ML-DFT-r2SCAN predicts that the Y2ZnGeO6(100) surface [C2/c, #15] has a γ_surf of 0.95 J/m2.
ML-r²SCAN+rVV10 gives NaI(110)/BaAgSb(0001) (remark: this method failed a lab check) a work of separation (WoS) of 0.47 J/m2.
ML-DFT-r2SCAN gives a neutral vacant Ta site in Ta2Ni3Si [R-3m, #166] (Ta-rich growth conditions) an E_f of 2.40 eV.
ML-DFT-r2SCAN predicts that Li2CdSiO4 [P-43m, #215] has a heat of formation of -2.35 eV per atom.
ML-DFT-r2SCAN gives TaVPt2 [Cmmm, #65] a predicted band-gap energy of 0.00 eV.
ML-r²SCAN with HSE06's shift predicts that amorphous In10Ag7Te48Se35 (at.%) (remark: a learned potential made the glass; this method failed a lab check) has a predicted optical band gap Eg from the Tauc plot of 0.54 eV.
ML-r²SCAN+rVV10 predicts that Cu2CdSiS4(010)/AgAlO2(10-10) (remark: this method failed a lab check) has a work of separation (WoS) of 0.57 J/m2.
ML-DFT-r2SCAN predicts that YMgCu4 [F-43m] has a ρ(300 K) of 13.7 micro-ohm cm.
ML-DD-r²SCANH with spin-orbit coupling predicts that CrB5Pb4BrO14 [C2/m, #12] has a predicted band-gap energy of 2.62 eV.
ML-r²SCAN+D3 gives amorphous As33S67 (at.%) (remark: a learned potential made the glass) a predicted Eg excluding tail states of 2.14 eV.
ML-DFT-r2SCAN predicts that Mn2B2NiIrGa2 [P-4m2, #115] has a shear modulus of 71 GPa.
ML-r²SCAN+rVV10 predicts that BaAg5(10-10)/InPO4(010) (remark: this method failed a lab check) has a work of separation (WoS) of 1.75 J/m2.